Neural-network predictions (not calculations):

ZnMnO3 (R-3), (0001) surface, from the bulk band edges by ML-HSE => ionization potential 7.23 eV
YRbSe2 (Pbcm, no. 57), (100) surface, from the bulk band edges by ML-HSE => ionization potential 4.46 eV